# Neural-network predictions for known or invented materials

[ML-r2SCAN shifted to the HSE06 gap] TiHf3Sr4As8O32 (C2/m, #12): birefringence at 589 nm = 0.037
[ML-DFT-r2SCAN] intermetallic La2In7Ga (P-4m2, #115): interband ε2 (0.75 eV) = 60